Estimated by a model fitted to DFT

| compound | functional | remark | work of separation [J/m²] |
|---|---|---|---|
| Tc(10-11) [P63/mmc]/CuAu(110) [P4/mmm] stack | estimated r²SCAN+rVV10 | - | 4.15 |
| CoGe(100) [C2/m]/InBO3(10-11) [R-3c] stack | estimated r²SCAN+rVV10 | this method failed a lab check: work of separation | 1.28 |
| V3Ge(100) [Pm-3n]/Co(111) [Fm-3m] stack | estimated r²SCAN+rVV10 | - | 4.32 |
| Ti2O(0001) [P-3m1]/Nb4AlC3(0001) [P63/mmc] stack | estimated r²SCAN+rVV10 | - | 4.62 |